| Crystal | Symmetry | Method | Lowest plasmon energy [eV] |
|---|---|---|---|
| tetragonal IrNi2Mn | P4/mmm, #123 | ML-DFT (r2SCAN) | 19.0 |
| orthorhombic RuRhO4 | Cmmm, #65 | ML-DFT (r2SCAN) | 8.8 |
| Ba2Pt6LaLu | R-3m | ML-DFT (r2SCAN) | 10.7 |
| rhombohedral Pt2Cu2ScMg2Y | R3m, #160 | ML-DFT (r2SCAN) | 12.5 |
| orthorhombic Mg28SiSnPd2 | Amm2, #38 | ML-DFT (r2SCAN) | 11.6 |
| monoclinic Bi3Ni4Co18C6S19 | Cm, #8 | ML-DFT (r2SCAN) | 20.5 |
| monoclinic CuGa2In8 | C2/m, #12 | ML-DFT (r2SCAN) | 11.5 |
| tetragonal Zn3Pt4Ba2Ge | P-4m2, #115 | ML-DFT (r2SCAN) | 11.2 |
| monoclinic Ni6RuMo2 | C2/m, #12 | ML-DFT (r2SCAN) | 11.6 |
| Zr5Rh3 | Im-3m | ML-DFT (r2SCAN) | 12.2 |
| Sm12Ga3Fe2Co4Ru3 | P2/m | ML-DFT (r2SCAN) | 13.2 |
| rhombohedral Sc4Rh2GeGa | R-3m, #166 | ML-DFT (r2SCAN) | 13.8 |
| LuScPdB3C3Bi | R3 | ML-DFT (r2SCAN) | 16.5 |
| orthorhombic PdYSi3 | Cmmm, #65 | ML-DFT (r2SCAN) | 17.0 |
| Mg4Ag5In2 | C2/m | ML-DFT (r2SCAN) | 9.3 |
| Mg3AuCu | Cmcm | ML-DFT (r2SCAN) | 10.4 |